Within ML-r2SCAN+rVV10 with HSE06 band edges, ruthenium dioxide (101) deposited on triclinic HZO (101) [baddeleyite (-101)] (remark: this method failed a lab check) is found to have a φBn of 2.91 eV.
Within ML-r2SCAN+rVV10 with HSE06 band edges, FeSi-type PdAl (100) deposited on indium disilicate (010) (remark: this method failed a lab check) is found to have a φBn of 0.95 eV.
titanium disilicide (010) [Cmcm] deposited on strontium orthotitanate (001) was studied in ML-r2SCAN+rVV10 with HSE06 band edges (remark: this method failed a lab check), where its φBn equals 0.02 eV.
C2/m CuAl(001) on Fd-3m MgSc2S4(110) was studied in ML-r2SCAN+rVV10 with HSE06 band edges (remark: this method failed a lab check), where its φBn equals 0.32 eV.
Ru₅Si₃ (100) deposited on LaOS (110) was studied in ML-r2SCAN+rVV10 with HSE06 band edges (remark: this method failed a lab check), where its φBn equals 1.78 eV.
platinum (111) deposited on ThCu₂P₂ (0001) was studied in ML-r2SCAN+rVV10 with HSE06 band edges (remark: this method failed a lab check), where its φBn equals -0.01 eV.
platinum (110) deposited on barium oxide (100) was studied in ML-r2SCAN+rVV10 with HSE06 band edges (remark: this method failed a lab check), where its φBn equals 1.11 eV.
Within ML-r2SCAN+rVV10 with HSE06 band edges, tantalum arsenide (001) deposited on BaAgP (10-10) (remark: this method failed a lab check) is found to have a φBn of 0.64 eV.
Within ML-r2SCAN+rVV10 with HSE06 band edges, SrSn (010) deposited on disilicon dinitride oxide (110) (remark: this method failed a lab check) is found to have a φBn of 3.28 eV.
Within ML-r2SCAN+rVV10 with HSE06 band edges, Co₂AlSi₂ (0001) deposited on lithium antimonide (110), coincidence cell 3 (remark: this method failed a lab check) is found to have a φBn of 0.44 eV.
Within ML-r2SCAN+rVV10 with HSE06 band edges, Pm-3m RuAl(110) on Pnma Sb2Se3(100) (remark: this method failed a lab check) is found to have a φBn of 0.67 eV.
I4/mmm TiH2(101) on Cmc21 Si2N2O(100) was studied in ML-r2SCAN+rVV10 with HSE06 band edges (remark: this method failed a lab check), where its φBn equals 3.71 eV.
Within ML-r2SCAN+rVV10 with HSE06 band edges, Cu₃Al (001) deposited on aluminum phosphide (111)B, coincidence cell 2 (remark: this method failed a lab check) is found to have a φBn of 0.88 eV.
nickel monoaluminide (110) deposited on AlGa₃N₄ (010) [wurtzite (11-20)] was studied in ML-r2SCAN+rVV10 with HSE06 band edges (remark: this method failed a lab check), where its φBn equals 1.50 eV.
Within ML-r2SCAN+rVV10 with HSE06 band edges, dimolybdenum carbide (010) deposited on beryllium carbide (111) (remark: this method failed a lab check) is found to have a φBn of 1.23 eV.
P63/mmc Sr(10-10) on Pnnm FeAs2(010) was studied in ML-r2SCAN+rVV10 with HSE06 band edges (remark: this method failed a lab check), where its φBn equals 0.51 eV.